formula & space group & method & hole effective mass [m_e] \\
\hline
C$_{10}$H$_{17}$NO$_{3}$ & P2$_{1}$, No. 4 & ML-r²SCAN+rVV10 & 11.6 \\
TmLuCl6 & C2/c & ML-DFT-r2SCAN & 2.97 \\